Learned estimates of DFT results (not first-principles results)

intermetallic BaCo2Ir [R3m, no. 160]; ML-DFT (r2SCAN); largest intraband plasma frequency 3.62 eV
intermetallic Ba3Ga2Zn [Pnma, no. 62]; ML-DFT (r2SCAN); largest intraband plasma frequency 2.21 eV
Sr2Sn3Ge [Pmm2]; ML-DFT (r2SCAN); largest intraband plasma frequency 5.01 eV
aluminum oxide (Al3O) [Imm2, no. 44]; ML-r2SCAN+rVV10; largest intraband plasma frequency 7.94 eV